Estimates for ideal, clean interfaces

| compound | functional | remark | work of separation [J m-2] |
|---|---|---|---|
| Ti (0001) [P63/mmc] deposited on Li (100) [Im-3m] | ML-r²SCAN+rVV10 | - | 1.8 |
| P63/mmc Nb2GaC(0001) on Fd-3m MgRh2O4(111) | ML-r²SCAN+rVV10 | this method failed a lab check: work of separation | 4.1 |
| Ti2N (110) [P42/mnm] deposited on Ta2AlC (0001) [P63/mmc] | ML-r²SCAN+rVV10 | - | 4.2 |
| Zr (0001) [P63/mmc] deposited on CoAl (110) [Pm-3m] | ML-r²SCAN+rVV10 | - | 4.1 |
| ScAl3 (110) [Pm-3m] deposited on Co2AlSi2 (01-11) [P-3m1] | ML-r²SCAN+rVV10 | - | 2.9 |
| Ti (0001) [P63/mmc] deposited on CuInS2 (101) [I-42d] | ML-r²SCAN+rVV10 | this method failed a lab check: work of separation | 3.1 |
| I-42d CuGaS2(103) on Imm2 SrSi6N8(010) | ML-r²SCAN+rVV10 | - | 1.2 |
| TaGe2 (0001) [P6222] deposited on CuS2 (100) [Pa-3] | ML-r²SCAN+rVV10 | - | 1.7 |
| GeAsSe (001) [Pnna] deposited on SrO2 (001) [I4/mmm] | ML-r²SCAN+rVV10 | - | 0.3 |
| Zr (10-11) [P63/mmc] deposited on HfGe2 (021) [Cmcm] | ML-r²SCAN+rVV10 | - | 3.4 |
| Nb2AlC (0001) [P63/mmc] deposited on MgCl2 (0001) [P-3m1] | ML-r²SCAN+rVV10 | this method failed a lab check: work of separation | 0.3 |
| HfB2 (0001) [P6/mmm] deposited on 6H SiC (0001)B | ML-r²SCAN+rVV10 | this method failed a lab check: work of separation | 6.4 |
| CuPd(110) on ZrN(110) (rock salt structure) | ML-r²SCAN+rVV10 | this method has passed no lab check, and failed one on pairs that react | 3.4 |
| ZnSnF6 (01-12) [R-3] deposited on YF3 (010) [Pnma] | ML-r²SCAN+rVV10 | - | 0.6 |
| Fm-3m TbN(100) on R-3 BaSnF6(01-12) | ML-r²SCAN+rVV10 | - | 1 |
| Zr9S2 (001) [I41/amd] deposited on NbN (100) [Fm-3m] | ML-r²SCAN+rVV10 | - | 3.5 |
| Fm-3m PtIn2(110) on Pnma MoO3(100) | ML-r²SCAN+rVV10 | this method failed a lab check: work of separation | 0.8 |
| YSi2 (001) [I41/amd] deposited on Rb2HgO2 (101) [I4/mmm] | ML-r²SCAN+rVV10 | this method failed a lab check: work of separation | 0.6 |
| Ni3Si (100) [Pm-3m] deposited on GdSb (100) [Fm-3m] | ML-r²SCAN+rVV10 | - | 2.7 |
| RuAl (100) [Pm-3m] deposited on ZrRu (100) [Pm-3m] | ML-r²SCAN+rVV10 | - | 5.5 |
| ZrRh3 (100) [Pm-3m] deposited on BaCeO3 (010) [Pnma] | ML-r²SCAN+rVV10 | this method failed a lab check: work of separation | 1.8 |
| P63/mmc Ti2AlC(0001) on C2/m Ga4GeO8(20-1) | ML-r²SCAN+rVV10 | this method failed a lab check: work of separation | 3.3 |
| Ru2Si (010) [Pnma] deposited on TiSi2 (021) [Cmcm] | ML-r²SCAN+rVV10 | - | 3.9 |
| Im-3m Li(110) on I41/amd Mo2N(001) | ML-r²SCAN+rVV10 | - | 2.2 |